compound; symmetry; case; theory; result
trigonal Ni3O9PdPt2(11-20) slab; P3c1; from the bulk band edges; ML-hybrid DFT (HSE06); IP 7.4 eV
triclinic C10H11NO2S; P-1; -; ML-DFT (r2SCAN); high-frequency dielectric constant ε∞ 2.9
half-Heusler CuMgSn; -; -; ML-DFT (r2SCAN); αV/3 at 300 K 16 ×10⁻⁶ K⁻¹
AlF3(11−20) with an AgMg(110) overlayer; -; -; ML-r2SCAN+rVV10 with HSE06 band edges; n-type SBH 1.8 eV